Estimated by a model fitted to DFT

estimated HSE gives a silicon–carbon defect pair (Si_O–C_Ga) in beta-gallium oxide a complex binding energy for (C_Ga-Si_O) (q = -1) from C_Ga (q = +1) + Si_O (q = -2) (positive means attraction) of 3.25 eV. ML-estimated HSE predicts that Cd on Ga's site next to Zn on Ga's site in wurtzite GaN (P63mc) has a complex binding energy for (Cd_Ga-Zn_Ga) (q = +1) from Cd_Ga (q = +1) + Zn_Ga (q = 0) (positive means attraction) of 0.43 eV. ML-estimated HSE gives a tin–iron defect pair (Sn_Ga–Fe_Ga) in gallium arsenide a complex binding energy for neutral defects (positive means attraction) of 1.18 eV. surrogate HSE predicts that a nickel–iron defect pair (Niᵢ–Feᵢ) in h-boron nitride (P6₃/mmc, no. 194) has a complex binding energy for Fermi energy at the conduction band edge (positive means attraction) of 1.63 eV.